Surrogate-model predictions

At the ML-predicted r2SCAN+rVV10 level, cubic Co2MnSi (110) on top of orthorhombic BaMgF4 (010) (remark: this method failed a lab check: work of separation) shows a work of separation of 0.57 J/m².